Surrogate-model predictions

{"formula": "Pd(111) [Fm-3m]/SrAg5(0001) [P6/mmm]", "xc": "surrogate r²SCAN+rVV10", "interface separation energy [J m-2]": 3.09}
{"formula": "P-3m1 ZrTe2(0001) on I4/mcm SrS2(112)", "xc": "surrogate r²SCAN+rVV10", "remark": "this method failed a lab check: work of separation", "interface separation energy [J m-2]": 0.39}
{"formula": "Co2MnGe(110) [Fm-3m]/ZrGe2(010) [Cmcm]", "xc": "surrogate r²SCAN+rVV10", "interface separation energy [J m-2]": 3.36}
{"formula": "HfSi2(021) [Cmcm]/Ge(110) [Fd-3m]", "xc": "surrogate r²SCAN+rVV10", "remark": "this method failed a lab check: work of separation", "interface separation energy [J m-2]": 1.82}
{"formula": "TaTe2(20-1) [C2/m]/La4Ti3O12(01-12) [R-3]", "xc": "surrogate r²SCAN+rVV10", "remark": "this method failed a lab check: work of separation", "interface separation energy [J m-2]": 0.52}
{"formula": "TaIr3(111) [Pm-3m]/BaTiO3(100) [P4mm]", "xc": "surrogate r²SCAN+rVV10", "remark": "this method failed a lab check: work of separation", "interface separation energy [J m-2]": 2.09}
{"formula": "Ga(010) on Ta2O5(111) (B-type pentoxide structure)", "xc": "surrogate r²SCAN+rVV10", "remark": "this method failed a lab check: a work of adhesion's change between two substrates", "work of interfacial separation per unit area [J m-2]": 0.87}
{"formula": "TaSi2(0001) [P6422]/Ta(111) [Im-3m]", "xc": "surrogate r²SCAN+rVV10", "interface separation energy [J m-2]": 4.87}
{"formula": "PrMg(100) [Pm-3m]/SnSe2(0001) [P-3m1]", "xc": "surrogate r²SCAN+rVV10", "remark": "this method failed a lab check: work of separation", "interface separation energy [J m-2]": 3.26}
{"formula": "MgPd(110) [Pm-3m]/YAg(110) [Pm-3m]", "xc": "surrogate r²SCAN+rVV10", "interface separation energy [J m-2]": 2.28}
{"formula": "NiSi2(111) [Fm-3m]/Na2S(111) [Fm-3m]", "xc": "surrogate r²SCAN+rVV10", "remark": "this method failed a lab check: work of separation", "interface separation energy [J m-2]": 0.39}
{"formula": "Ag(111) [Fm-3m]/AlAs(110) [F-43m]", "xc": "surrogate r²SCAN+rVV10", "remark": "this method failed a lab check: work of separation", "interface separation energy [J m-2]": 1.15}
{"formula": "Pm-3n Nb3Pt(111) on R-3m Bi2GeTe4(0001)", "xc": "surrogate r²SCAN+rVV10", "remark": "this method failed a lab check: work of separation", "interface separation energy [J m-2]": 2.59}
{"formula": "MoSi2(101) [I4/mmm]/InSb(110) [F-43m]", "xc": "surrogate r²SCAN+rVV10", "remark": "this method failed a lab check: work of separation", "interface separation energy [J m-2]": 1.16}
{"formula": "NdPt2(111) [Fd-3m]/YPt2(111) [Fd-3m]", "xc": "surrogate r²SCAN+rVV10", "interface separation energy [J m-2]": 4.19}
{"formula": "Cr(110) [Im-3m]/PbS(111) [Fm-3m]", "xc": "surrogate r²SCAN+rVV10", "remark": "this method failed a lab check: work of separation", "interface separation energy [J m-2]": 1.42}
{"formula": "MoP(10-11) [P-6m2]/KPrS2(10-14) [R-3m]", "xc": "surrogate r²SCAN+rVV10", "remark": "this method failed a lab check: work of separation", "interface separation energy [J m-2]": 1.23}
{"formula": "P63/mcm Zr5Ge3(10-10) on Fm-3m NaI(110)", "xc": "surrogate r²SCAN+rVV10", "remark": "this method failed a lab check: work of separation", "interface separation energy [J m-2]": 0.92}
{"formula": "P63/mmc Tl(10-10) on P4/nmm WO3(001)", "xc": "surrogate r²SCAN+rVV10", "remark": "this method failed a lab check: work of separation", "interface separation energy [J m-2]": 0.73}
{"formula": "SrTiO3(100) [Pm-3m]/GaP(110) [F-43m]", "xc": "surrogate r²SCAN+rVV10", "interface separation energy [J m-2]": 0.8}
{"formula": "MgAl2O4(100) [Fd-3m]/LaCuOS(001) [P4/nmm]", "xc": "surrogate r²SCAN+rVV10", "interface separation energy [J m-2]": 1.81}
{"formula": "Ama2 Sr2SnS4(100) on Cmcm NaAlF4(010)", "xc": "surrogate r²SCAN+rVV10", "interface separation energy [J m-2]": 0.44}
{"formula": "YSb(100) [Fm-3m]/NbN(100) [Fm-3m]", "xc": "surrogate r²SCAN+rVV10", "interface separation energy [J m-2]": 1.21}
{"formula": "La2TiO5(001) [Pnma]/CaSnO3(001) [Pnma]", "xc": "surrogate r²SCAN+rVV10", "interface separation energy [J m-2]": 1.81}
{"formula": "Pm-3m LaMg(100) on Fm-3m NiSi2(111)", "xc": "surrogate r²SCAN+rVV10", "interface separation energy [J m-2]": 2.86}
{"formula": "P63/mmc NiSb(10-10) on P-62m TaN(10-10)", "xc": "surrogate r²SCAN+rVV10", "interface separation energy [J m-2]": 2.51}
{"formula": "NdGa2(10-12) [P6/mmm]/Ti3InN(100) [Pm-3m]", "xc": "surrogate r²SCAN+rVV10", "interface separation energy [J m-2]": 2.7}
{"formula": "P4/mmm PdHg(101) on I-43m Pd16S7(110)", "xc": "surrogate r²SCAN+rVV10", "interface separation energy [J m-2]": 2.2}
{"formula": "R-3m Bi3Se4(0001) on Fm-3m Mg2Si(111)", "xc": "surrogate r²SCAN+rVV10", "remark": "this method failed a lab check: work of separation", "interface separation energy [J m-2]": 0.73}
{"formula": "ScS(100) [Fm-3m]/MoO2(001) [P42/mnm]", "xc": "surrogate r²SCAN+rVV10", "interface separation energy [J m-2]": 1.78}
{"formula": "TiO2-terminated BaTiO3(001) covered by Os(0001)", "xc": "surrogate r²SCAN+rVV10", "remark": "this method failed a lab check: a work of adhesion's change between two substrates", "work of interfacial separation per unit area [J m-2]": 2.12}
{"formula": "Fm-3m Pb(100) on P-3m1 Pd3P2S8(0001)", "xc": "surrogate r²SCAN+rVV10", "remark": "this method failed a lab check: work of separation", "interface separation energy [J m-2]": 0.21}